{"formula": "Y₂TiN₂", "sg": "C2/c, no. 15", "xc": "ML-r2SCAN", "reflectivity at 550 nm [%]": 36.8}
{"formula": "Sr₄MgZn", "sg": "P4/mmm, no. 123", "xc": "ML-r2SCAN", "reflectivity at 550 nm [%]": 61.8}
{"formula": "Ce₄Cu₇SnS₁₂", "sg": "P4̄, no. 81", "xc": "ML-r2SCAN", "reflectivity at 550 nm [%]": 30.1}
{"formula": "Pd₈Zn₂Bi", "sg": "C2/m, no. 12", "xc": "ML-r2SCAN", "reflectivity at 550 nm [%]": 59.4}
{"formula": "In₃Ti₂Ge₃", "sg": "Cmcm, no. 63", "xc": "ML-r2SCAN", "reflectivity at 550 nm [%]": 57.2}
{"formula": "BaPd₄P₂", "sg": "Cmmm, no. 65", "xc": "ML-r2SCAN", "reflectivity at 550 nm [%]": 43.3}
{"formula": "La₂Pd₂Ga", "sg": "P4/mbm, no. 127", "xc": "ML-r2SCAN", "reflectivity at 550 nm [%]": 47.8}
{"formula": "Ca₂Co₇ZnP₃", "sg": "I4̄m2, no. 119", "xc": "ML-r2SCAN", "reflectivity at 550 nm [%]": 53.7}
{"formula": "Y4Si3", "sg": "I-43d", "xc": "ML-r2SCAN", "reflectivity at 550 nm [%]": 45.9}
{"formula": "CrNiRhZr", "sg": "Pmmm, no. 47", "xc": "ML-r2SCAN", "reflectivity at 550 nm [%]": 55.3}
{"formula": "Sr₁₆Ni₅Ir₃₅Pt₂₄", "sg": "Imm2, no. 44", "xc": "ML-r2SCAN", "reflectivity at 550 nm [%]": 59.7}
{"formula": "Tm4PtN", "sg": "C2/c", "xc": "ML-r2SCAN", "reflectivity at 550 nm [%]": 43.6}